Surrogate-model predictions

| crystal | space group | system | method | result |
|---|---|---|---|---|
| 4H-SiC | P63mc | vacancy of Si next to interstitial Ni | ML-predicted DFT-HSE06 | binding energy (> 0 is attractive) for neutral defects 3.08 eV |
| gallia | C2/m | diffusion of interstitial vanadium, β-phase, charge state +2 | estimated DFT-r2SCAN | migration barrier 0.89 eV |
| zirconium(IV) silicate | I4<sub>1</sub>/amd | diffusion of interstitial Pt, zircon-type, charge state +2 | ML-predicted DFT-HSE06 | migration barrier 1.1 eV |
| monoclinic hafnium dioxide | - | As substituting for O paired with a Hf vacancy | surrogate DFT-HSE06 | binding energy (> 0 is attractive) for As<sub>O</sub><sup>2+</sup> + V<sub>Hf</sub><sup>-</sup> → (As<sub>O</sub>–V<sub>Hf</sub>)<sup>+</sup> 7.28 eV |